Properties predicted by machine learning for possibly hypothetical materials:

Calculations on Pb(SeH)I (P63mc) with ML-r2SCAN+rVV10 yield a cohesive energy with SOC of 2.39 eV per atom.